These calculated values have been blurred a little, so none is exact

Task: estimate the approximate HSE06 hybrid DFT result for a pair made of a carbon-site vacancy and a boron substitutional on silicon in 4H-silicon carbide.
Answer: donor ionization energy (+/0) 0.93 eV

Q: What does approximate HSE06 hybrid DFT give for a pair made of an yttrium substitutional on titanium and a niobium substitutional on titanium in anatase titanium dioxide (I41/amd, tetragonal)?
A: The donor ionization energy (+/0) is 2.76 eV.

Task: estimate the approximate HSE06 hybrid DFT result for a pair made of interstitial oxygen and a tin substitutional on hafnium in m-hafnium oxide.
Answer: donor ionization energy (+/0) 4.57 eV

Task: estimate the approximate HSE06 hybrid DFT result for Bi on Si's site next to Bi on Si's site in diamond cubic Si (Fd-3m).
Answer: donor ionization energy (+/0) 0.72 eV